Estimates only: a machine-learned model predicted what each named method would give, and no value below is a calculation or measurement. Some random noise has been added.

System: an arsenic–calcium defect pair (As_Ge–Ca_Si) in zinc-blende Si0.5Ge0.5 (F-43m, ordered alloy structure); functional: estimated DFT-HSE06; E_bind (neutral defects, isolated defects minus complex): 2.0 eV.
Note that the estimated DFT-r2SCAN dopant segregation energy (best interface site relative to the semiconductor interior, negative if the interface is preferred) for Te at a site normally held by Ge at the interface between iridium and germanium(100) (remark: an idealized interface) is -1.8 eV.
Estimated DFT-r2SCAN interface segregation energy (lowest-energy interface site minus semiconductor bulk site) for Zn occupying one Ge site located at the germanium(100)/hafnium oxide boundary (remark: an idealized interface; a learned potential made the glass): -0.4 eV.
System: the palladium(001)/B-ended dimolybdenum boride (001) stack with 3.3e14 F atoms per square centimetre between the layers (remark: not checked against measurements); functional: estimated DFT-r2SCAN; interfacial work of separation: 2.2 J/m^2.
Estimated binding energy (positive = bound) for neutral defects for a La atom occupying a Ga lattice site neighboring an interstitial Na atom in wurtzite gallium mononitride (estimated DFT-HSE06): about 0.6 eV.
For interstitial aluminum neighboring a niobium dopant on a germanium site in zinc-blende SiGe (an ordered alloy), the binding energy (positive if they attract) (between neutral defects) expected from estimated DFT-HSE06 is about 3.5 eV.
Method: estimated DFT-HSE06; property: association energy (neutral pair from neutral constituents, positive if bound); structure: a Na dopant on a Ge site complexed with an interstitial Pt atom in zincblende SiGe (chemically ordered alloy); value: about 3.3 eV.
The estimated DFT-r2SCAN interface segregation energy (lowest-energy interface site minus semiconductor bulk site) for a single Pd interstitial at the silicon(111) face beneath a layer of ytterbium (fcc) (remark: an idealized interface) is -2.4 eV.
